Estimates for ideal, clean interfaces

formula, theory, remark, work of separation [J/m^2]
half-Heusler YNiSb(110)/cubic lead selenide (100) interface, ML-estimated r2SCAN+rVV10, -, 1.26
P-3m1 Rb2PtC2(11-20) on Pnma BaI2(001), ML-estimated r2SCAN+rVV10, -, 0.86
tetragonal chromium dioxide (100)/tetragonal yttrium phosphate (100) interface, ML-estimated r2SCAN+rVV10, this method failed a lab check: work of separation, 0.96
rhenium(0001)–zirconium silicate (100) interface, ML-estimated r2SCAN+rVV10, this method failed a lab check: a work of adhesion's change between two substrates, 1.03
Pbcm PbO(100) on C2/c SnNb2O6(100), ML-estimated r2SCAN+rVV10, -, 0.3
monoclinic indium tantalate (110)/orthorhombic rhodium(III) oxide (001) interface, ML-estimated r2SCAN+rVV10, -, 1.57
Pm-3m YbHg(110) on P-3m1 SrMg2As2(0001), ML-estimated r2SCAN+rVV10, this method failed a lab check: work of separation, 1.27
tetragonal TiGa3(001)/cubic LuPd(110) interface, ML-estimated r2SCAN+rVV10, -, 2.45
body-centered tetragonal indium(101)/trigonal CaCd2P2(10-11) interface, ML-estimated r2SCAN+rVV10, this method failed a lab check: work of separation, 0.74
cubic HfRu(111)/orthorhombic Pt3Ge2(100) interface, ML-estimated r2SCAN+rVV10, -, 4.28
rhombohedral Ba3As2O8(0001)/rhombohedral RbTmO2(0001) interface, ML-estimated r2SCAN+rVV10, -, 0.55
pyrite-type palladium diantimonide (100)/cubic scandium antimonide (100) interface, ML-estimated r2SCAN+rVV10, -, 0.8
R-3m Sr3V2O8(01-15) on I-42d AgGaS2(103), ML-estimated r2SCAN+rVV10, -, 1.08
aluminum(001)–C-terminated Ti3AlC(111) interface, ML-estimated r2SCAN+rVV10, "this method has passed no lab check, and failed one on pairs that react", 3.31
rhombohedral bismuth telluride (0001)/hexagonal sodium phosphide (0001) interface, ML-estimated r2SCAN+rVV10, -, 0.45
Fm-3m Ag(100) on Pnma SrNbO3(101), ML-estimated r2SCAN+rVV10, -, 1.42
lithium(110)–magnesium titanate (0001) interface, ML-estimated r2SCAN+rVV10, this method failed a lab check: a work of adhesion's change between two substrates, 1.94
rhombohedral diyttrium carbide (0001)/orthorhombic Ru4Si3(001) interface, ML-estimated r2SCAN+rVV10, -, 3.19
zinc(0001)–B-terminated scandium diboride (0001) interface, ML-estimated r2SCAN+rVV10, "this method has passed no lab check, and failed one on pairs that react", 2.42
hexagonal Pt2Ge(11-21)/tetragonal tantalum dioxide (100) interface, ML-estimated r2SCAN+rVV10, -, 1.4
hcp osmium(10-11)/α-B6O(01-12) interface, ML-estimated r2SCAN+rVV10, this method failed a lab check: work of separation, 4.14
tetragonal titanium aluminide (001)/orthorhombic Pt3Ge2(100) interface, ML-estimated r2SCAN+rVV10, -, 4.51
L10 NbIr(101)/bct protactinium(110) interface, ML-estimated r2SCAN+rVV10, -, 4.31
hexagonal YCu5(10-10)/tantalum nitride (10-10) (P-6m2) interface, ML-estimated r2SCAN+rVV10, -, 2.54